Surrogate-model predictions

Compound & Symmetry & Case & Theory & Remark & Result \\
\hline
alpha-quartz SiO2 & P3221 & As on O's site next to Na on Si's site & ML-estimated HSE06 & shallow levels aren't counted & ε(+1/0) − E_V 2.68 eV \\
3C-SiC & - & Ca_Si-Ge_C complex & ML-HSE06 & shallow levels aren't counted & position of the +1/0 level above the VBM 0.69 eV \\
monoclinic ZrO2 & P21/c & nearest-neighbour pair of the In_Zr substitutional defect and one Zn atom in place of a host Zr atom & surrogate HSE06 & shallow levels aren't counted & transition level above valence band (+1/0) 0.44 eV \\
HfO2 & Pca21 & nearest-neighbor pair of Ti substituting for Hf and a B atom occupying a Hf site & estimated HSE06 & shallow levels aren't counted & 0/-1 thermodynamic level (from VBM) 1.14 eV \\
bixbyite In2O3 & - & As replacing an In atom next to substitutional Se on the O sublattice & estimated HSE06 & shallow levels aren't counted & +6/+4 charge-state transition energy above the VBM 0.26 eV \\
hafnon, HfSiO4 & - & Mg_Hf-Y_Si complex & ML-HSE06 & shallow levels aren't counted & thermodynamic charge transition level (-2/-3) from the valence band 2.43 eV \\
diamond cubic Si & Fd-3m & Pd_Si-Te_Si pair & ML-HSE06 & shallow levels aren't counted & +2/+1 charge-state transition energy above the VBM 0.25 eV \\
zinc-blende InP & F-43m & Se at a site normally held by P and an interstitial Cl atom side by side & ML-estimated HSE06 & shallow levels aren't counted & transition level above valence band (+2/0) 0.47 eV \\
Hf0.5Zr0.5O2 in hafnia's polar orthorhombic form, with Hf and Zr in alternate (001) planes & - & B_Hf-Y_Hf complex & estimated HSE06 & shallow levels aren't counted & thermodynamic charge transition level (-2/-4) from the valence band 5.43 eV \\
C & Fd-3m & F occupying one C site next to substitutional Mg on the C site & ML-HSE06 & shallow levels aren't counted & thermodynamic -1/-2 level above the valence band 4.67 eV \\
β-Ga2O3 & - & As replacing a Ga atom paired with As in place of one Ga atom & ML-HSE06 & shallow levels aren't counted & +4/+2 level, VBM-referenced 2.08 eV \\
hexagonal La2O3 & P-3m1 & Si-on-La substitution adjacent to N occupying one O site & ML-predicted HSE06 & shallow levels aren't counted & ε(+5/+4) referenced to the valence band edge 1.72 eV \\
InGaZnO4 & P2/m & W replacing a Ga atom paired with an extra, interstitial Li atom, an ordered alloy & ML-HSE06 & shallow levels aren't counted & transition level above valence band (+3/+2) 2.23 eV \\
bulk 2H-WSe2 & - & complex of a Cl_Se substitution and a gallium atom occupying a tungsten site & estimated HSE06 & shallow levels aren't counted & -1/-2 ionization level above the VBM 0.7 eV \\
rutile GeO2 & - & K on Ge's site next to La on Ge's site & estimated HSE06 & shallow levels aren't counted & 0/-1 charge-state transition energy above the VBM 1.21 eV \\
θ-Al2O3 & - & B_Al-Nb_Al complex & estimated HSE06 & shallow levels aren't counted & +1/0 ionization level above the VBM 4.25 eV \\